Rough figures, taken from calculations and perturbed at random.

Checked the approximate r2SCAN (VASP, relaxed) ΔSBH for electrons for Ga for Ge in plane 5 (site 5, with 3 Ge and 1 Si as neighbours) at a contact of amorphous Ti0.50(Si,Ge)0.50 on Si0.5Ge0.5, wide sample 3 and got 0.3 eV.
Note that the approximate r2SCAN (VASP, relaxed, k points: 4) ΔSBH for electrons for P_Si at the a-Co0.50Si0.50/Si contact (plane 3, site 3, 4 Si neighbours, sample 2) is -0.6 eV.
The approximate r2SCAN (Ansatz, on VASP's structure) ΔSBH for electrons for the Sb-doped a-Ti0.33(Si,Ge)0.67/Si0.5Ge0.5 contact (sample 4, dopant on Ge site 4 in plane 3, next to 1 Ti, 1 Ge and 3 Si) is -0.2 eV.
The ΔSBH for electrons that approximate r2SCAN (Ansatz, unrelaxed, k points: 4) assigns to Al_Si at the a-Ti0.50Si0.50/Si contact (plane 4, site 4, 4 Si neighbours, sample 9) is about 0.72 eV.
As for P_Si at the a-Pt0.50Si0.50/Si contact (plane 4, site 1, 4 Si neighbours, sample 3), the ΔSBH for electrons with approximate r2SCAN (VASP, relaxed) comes out at -0.95 eV.
Entry for Se_Si in the film at the a-Ti0.50Si0.50/Si interface (wide sample 3, site 6, coordination: 7 Ti, 2 Si): approximate r2SCAN (VASP, unrelaxed) ΔSBH for electrons = -0.01 eV.
The approximate HSE06 with spin–orbit coupling ΔSBH for electrons for B_Si at the a-Co0.50Si0.50/Si contact (plane 2, site 1, 4 Si neighbours, sample 3) is about 0.26 eV.
For the Al-doped a-Ti0.50(Si,Ge)0.50/Si0.5Ge0.5 contact (sample 9, dopant on Ge site 4 in plane 1, next to 3 Ti, 2 Ge and 1 Si), the ΔSBH for electrons at the approximate HSE06 (VASP, unrelaxed) level of theory is 0.3 eV.
